{"formula": "GaAuSc", "sg": "P-62m", "xc": "ML-DFT (r2SCAN)", "interband contribution to ε2 at 3 eV": 16.4}
{"formula": "AlP0.25Sb0.75/InAs0.0625P0.9375 on InP(001)", "xc": "ML-HSE06 + SOC", "predicted bandgap of AlP0.25Sb0.75 [eV]": 1.25}
{"formula": "Al2GeO4", "sg": "Ama2", "xc": "ML-DFT (r2SCAN)", "maximum longitudinal piezoelectric coefficient e33* [C m⁻²]": 0.84}
{"formula": "C4H6N2O4S", "sg": "P-1", "xc": "ML-r2SCAN+rVV10", "energy separation to the next conduction band [eV]": 0.10}
{"formula": "ZnCaBaF6", "sg": "P312", "xc": "ML-DFT (r2SCAN)", "effective electron mass in the c direction [mₑ]": 0.61}
{"formula": "Zn10ScMg", "sg": "P31m", "xc": "ML-DFT (r2SCAN)", "maximum plasma frequency [eV]": 4.81}
{"formula": "DyFrTe2", "sg": "P-1", "xc": "ML-hybrid DFT (HSE06)", "remark": "4f levels left out", "predicted band-gap energy (incl. SOC) [eV]": 1.70}
{"formula": "Zr2IrZn", "sg": "P21/m", "xc": "ML-DFT (r2SCAN)", "magnetic moment per atom [μB per atom]": 0.000}
{"formula": "BeYDy2SiS7", "sg": "R3", "case": "temp. 300 K", "xc": "ML-DFT (r2SCAN)", "κph ∥ c [W m-1 K-1]": 1.76}
{"formula": "Sn10TeIr7O33", "sg": "I4_1md", "xc": "ML-r2SCAN+rVV10", "smallest principal Drude plasma energy ħω_p [eV]": 0.48}
{"formula": "BiBaLi", "sg": "P6_3/mmc", "xc": "ML-r2SCAN shifted to the HSE06 gap + SOC", "predicted absorption threshold measured from the band-gap energy [eV]": 0.190}
{"formula": "SrV3Mn4O12", "sg": "P1", "xc": "ML-r2SCAN+U", "magnon bandwidth [meV]": 42}
{"formula": "NiMgO2", "sg": "P2/m", "xc": "ML-hybrid DFT (HSE06)", "E(lowest non-FM order) − E(FM) [meV per magnetic atom]": -48}
{"formula": "TiCuAgIr", "sg": "F-43m", "xc": "ML-DFT (r2SCAN)", "density of states at the Fermi level [per eV per atom]": 0.624}
{"formula": "OsNbSn4", "sg": "C2/m", "xc": "ML-DFT (r2SCAN)", "product of electrical resistivity ρ and carrier mean free path λ [×10⁻¹⁶ Ω m²]": 22.8}
{"formula": "P4/mmm FePd(001) on P63/mmc C(0001)", "xc": "ML-r2SCAN+rVV10", "minimum interfacial distance [Å]": 2.42}